NaSrB5O9 in C2/m (at 300 K) was studied in ML-DFT (r2SCAN), where its lattice thermal conductivity without isotope scattering equals 2.24 W m-1 K-1.
Within ML-DFT (r2SCAN), the hexagonal Ir₂Ni₃Ba(101̄1) surface in P6/mmm is found to have a F adsorption energy (r2SCAN) of -1.61 eV.